Calculated results with some random noise added

[approximate HSE06] monoclinic HfO2 in P21/c, Sr-on-Hf substitution with one Zr atom in place of a host Hf atom as its nearest neighbour (remark: the host may rearrange around Sr_Hf–Zr_Hf(+2); the host may rearrange around Sr_Hf(+2)): stabilization energy of the pair in Sr_Hf(+2) + Zr_Hf(0) → Sr_Hf–Zr_Hf(+2) = -0.63 eV